| Compound | Space group | Case | Method | Remark | Result |
|---|---|---|---|---|---|
| C₂₂H₂₂O₂S₂ | P4/mmm | - | ML-HSE06 | - | predicted band gap 3.01 eV |
| ThZr2N4 | Pnma | neutral N vacancy, N-rich | ML-r²SCAN | - | formation energy 2.15 eV |
| C₈H₁₆BrCoN₄O₅ | P2₁/m | - | ML-r²SCAN | - | electronic permittivity by r2SCAN 2.73 |
| TiAl/6H-SiC(000-1) stack | - | - | ML-r²SCAN | - | interface energy 0.66 J/m² |
| LaAuTe2 | P2/m | at 300 K | ML-r2SCAN+rVV10 | - | isotopically pure lattice thermal conductivity 0.89 W/(m K) |
| Y₂MgS₄ | Fd-3m | - | ML-r2SCAN, quasi-harmonic to first order | - | mean linear thermal expansion at 300 K by r2SCAN 7.2 10⁻⁶/K |
| HfO₂ with a largely disordered CaW overlayer, interfacial oxygen 4.5 nm⁻² | - | - | ML-r²SCAN | a learned potential made the glass | unrelaxed work of separation 3.23 J/m² |
| AuSi2SeS3 | R-3m | - | ML-HSE06 | - | predicted band gap 1.64 eV |